Values estimated by a neural network (not simulated directly).

We ran ML-r2SCAN+U+rVV10 on TiCsBr3 in C2/c, monoclinic and found that its predicted band-gap energy is 2.19 eV.
We ran ML-r2SCAN+rVV10 with HSE06 band edges on the V2Se9(110)/cubic SrZrO3(100) heterojunction and found that its hole barrier from V2Se9 into SrZrO3 is 1.35 eV.